Predictions of a model fitted to DFT for real and hypothetical materials (not calculations)

When RbIn5Te8 [I-4m2, no. 119] is calculated with ML-r²SCAN+rVV10, the hole mass is 0.8 m_e.

When Li2NiO3 [C2/m] is calculated with ML-HSE06, on the structure from r²SCAN+U, the electronic permittivity is 6.0.